Surrogate-model predictions for materials that may not exist (not calculations):

Compound	Functional	Remark	Predicted Tauc bandgap E_g [eV]
a-ZnO-Bi2O3 (molar ratio 76.5:23.5)	ML-r2SCAN with HSE06's shift	a learned potential made the glass; this method failed a lab check	2.9
a-Ge49Te46Se5	ML-r2SCAN with HSE06's shift	a learned potential made the glass; this method failed a lab check	0.4
amorphous Si65La35 oxynitride with 17% N	ML-r2SCAN with HSE06's shift	a learned potential made the glass; this method failed a lab check	5.2
a-Ta2O5-BaO (36.1 mol% BaO, balance Ta2O5)	ML-r2SCAN with HSE06's shift	a learned potential made the glass; this method failed a lab check	4.8
amorphous In35Mg30Sn21Zr14 oxide	ML-r2SCAN with HSE06's shift	a learned potential made the glass; this method failed a lab check	3.1
a-Sc2O3-ZrO2-Ta2O5 (molar ratio 40.9:48.5:10.6)	ML-r2SCAN with HSE06's shift	a learned potential made the glass; this method failed a lab check	5.0
a-In2O3-SiO2-B2O3 (molar ratio 50.8:41.3:7.9)	ML-r2SCAN with HSE06's shift	a learned potential made the glass; this method failed a lab check	3.1
amorphous Zr65Bi35 oxide	ML-r2SCAN with HSE06's shift	a learned potential made the glass; this method failed a lab check	3.8
a-Ge0.57Si0.43O1.29N0.48	ML-r2SCAN with HSE06's shift	a learned potential made the glass; this method failed a lab check	4.2
a-Ge59Nb41	ML-r2SCAN with HSE06's shift	a learned potential made the glass; this method failed a lab check	2.2
a-Si48Ga28As20Sb4	ML-r2SCAN with HSE06's shift	a learned potential made the glass; this method failed a lab check	1.2
amorphous Ge17Se79S4	ML-r2SCAN with HSE06's shift	a learned potential made the glass; this method failed a lab check	1.7
a-SiO2-P2O5-B2O3 (molar ratio 69.3:16.3:14.4)	ML-r2SCAN with HSE06's shift	a learned potential made the glass; this method failed a lab check	7.8
a-P2O5-SiO2-Al2O3-HfO2 (molar ratio 20.4:34:15.6:29.9)	ML-r2SCAN with HSE06's shift	a learned potential made the glass; this method failed a lab check	6.4
a-Se88Sb6Sn6	ML-r2SCAN with HSE06's shift	a learned potential made the glass; this method failed a lab check	1.3
a-Te47Sb32Ag12As9	ML-r2SCAN with HSE06's shift	a learned potential made the glass; this method failed a lab check	0.5